According to ML-HSE06, a (210) slab of calcium lanthanum zirconium selenide (CaLa2ZrSe6) (Pnnm, no. 58) (from the bulk band edges) has a valence band maximum below the vacuum level of 5.38 eV.
According to ML-r2SCAN+rVV10 with HSE06 band edges, Au(111) on Ca-ended CaZrO3(010) (orthorhombic perovskite structure) has a Schottky barrier Φ_n of 3.02 eV.
According to ML-r2SCAN, beryllium sulfide (BeS) (Fm-3m, no. 225) has a direction-averaged coefficient of linear thermal expansion (CLTE) at room temperature of 15.3 ppm/°C.
According to ML-HSE06, PdSnSO6 (P-31c) has an optical dielectric constant of 4.39.
At the ML-r2SCAN with HSE06's shift level, amorphous Se-In (29 at.% In, balance Se) (remark: a learned potential made the glass; this method failed a lab check) shows a predicted Tauc bandgap E_g of 1.32 eV.
According to ML-r2SCAN+rVV10 with HSE06 band edges, a vacancy on the tellurium sublattice in ordered Mg0.5Cd0.5Te (I-42d, no. 122) (at the defect's most favorable μ limit) (remark: further charges may be stable) has a formation energy with the Fermi level at midgap of 2.13 eV.
At the ML-r2SCAN+rVV10 level, Ir(111) on MgCO3(10−14) (calcite structure) (remark: this method failed a lab check) shows a reversible work per unit area to separate the interface into two free surfaces of 0.58 J/m².
According to ML-r2SCAN, the Mo8P5–InGaP2(110) interface has an interface energy of 1.17 J/m².
At the ML-HSE06 with spin–orbit coupling level, In0.8125Ga0.1875As/InAs0.3125P0.6875 on GaSb(001) (remark: this method failed a lab check) shows a band offset VBM(In0.8125Ga0.1875As) − VBM(InAs0.3125P0.6875) of 0.20 eV.
According to ML-r2SCAN with hybrid band edges, amorphous In0.8Sn0.2O1.6 on GaSb (remark: a learned potential made the glass; this method failed a lab check) has a conduction band discontinuity (In0.8Sn0.2O1.6 relative to GaSb) of -0.96 eV.
At the ML-r2SCAN with HSE06 band edges level, interstitial hydrogen in lanthanum aluminum nitride (LaAl7N8) (Cm, no. 8) (at the defect's most favorable μ limit) (remark: further charges may be stable) shows a formation energy with the Fermi level at midgap of 0.84 eV.
At the ML-r2SCAN+rVV10 with HSE06 band edges level, a film of δ-NbN(100) on tetragonal MgAs4(100) (remark: this method failed a lab check) shows a Schottky barrier Φ_n of 0.83 eV.
According to ML-r2SCAN, Mg2Be12B7C10 (P-4m2) (at 300 K) has a lattice thermal conductivity without isotope scattering of 25.5 W/m-K.
According to ML-HSE06, TeAs2SeS (P2_1/m, no. 11) has a predicted energy band gap of 0.94 eV.
According to ML-r2SCAN, amorphous W77B12Ni11 (remark: a learned potential made the glass; the modulus is about 15% above a fully relaxed glass's) has an elastic modulus (E) of 232 GPa.
According to ML-r2SCAN+rVV10, amorphous Si-Ga-Al-O (cation ratio Si:Ga:Al = 47:42:11) (remark: a learned potential made the glass) has a formation energy per atom of -2.56 eV per atom.